Machine-learning estimates, not calculations

diamond cubic Si [Fd-3m], first-neighbour pair formed by H at an interstitial site and a single Se atom replacing Si by ML-predicted HSE06 -> binding energy (positive if they attract) (Se_Si(+1) + H_i(-1) → Se_Si–H_i(0)) 1.42 eV
monoclinic Ga2O3, S on the O site paired with an O atom at an interstitial site by estimated HSE06 (remark: shallow levels aren't counted) -> CBM-referenced depth of ε(+5/+4) 3.73 eV
wurtzite GaN [P63mc], extra, interstitial chlorine atom beside lanthanum at a gallium site by surrogate HSE06 (remark: shallow levels aren't counted) -> position of the 0/-1 level above the VBM 2.5 eV
α-Al2O3, Fe on Al's site next to Ga on Al's site by estimated HSE06 -> neutral-state association energy 0 eV
bulk 2H-MoS2, Cu on Mo's site next to Se on S's site by estimated HSE06 -> binding energy with the Fermi level at the valence band's top 0.13 eV
wurtzite ZnO [P63mc], O_i defect as a nearest neighbour of the Ni_i defect by ML-estimated HSE06 (remark: shallow levels aren't counted) -> distance of the +2/+1 level below the conduction band 1.64 eV
cubic BN, complex of one Nb atom in place of a host B atom and interstitial Cr at nearest-neighbour separation by surrogate HSE06 (remark: shallow levels aren't counted) -> ε(-1/-2) − E_V 5.7 eV
rhombohedral LaAlO3 [R-3c], Ta occupying one La site as a nearest neighbour of Ga on the La sublattice by ML-estimated HSE06 (remark: shallow levels aren't counted) -> +2/+1 charge-state transition energy above the VBM 4.08 eV
α-quartz SiO2, complex of the C interstitial and the Na_i defect at nearest-neighbour separation by surrogate HSE06 (remark: shallow levels aren't counted) -> transition level above valence band (+1/0) 4.11 eV
zinc-blende GaAs [F-43m], complex of Ag substituting for Ga and Mg substituting for Ga by ML-estimated HSE06 -> Fermi-level-dependent binding energy at mid-gap -0.29 eV
zinc-blende ZnSe, Sn on Zn's site next to interstitial C by estimated HSE06 -> E_B (neutral) 1.04 eV
zinc-blende SiGe, Lu_Si substitution beside As replacing a Si atom, an ordered alloy by estimated HSE06 -> binding energy for As_Si(+1) + Lu_Si(-1) → As_Si–Lu_Si(0) 0.35 eV
monoclinic ZrO2 [P21/c], copper substituting for zirconium next to fluorine at an oxygen site by ML-estimated HSE06 -> binding energy (positive if they attract) (between neutral defects) 4.82 eV
diamond, N at an interstitial site in the first coordination shell of one Na atom in an interstitial position by estimated HSE06 -> binding energy (positive if they attract) (between neutral defects) 4.64 eV
4H-SiC [P63mc], P on C's site next to S on Si's site by estimated HSE06 -> charge-conserving binding energy for P_C(+1) + S_Si(0) + e⁻ → P_C–S_Si(0) 1.12 eV
zinc-blende BAs, Ti_int in the +4 charge state by ML-estimated r2SCAN -> migration barrier 2.66 eV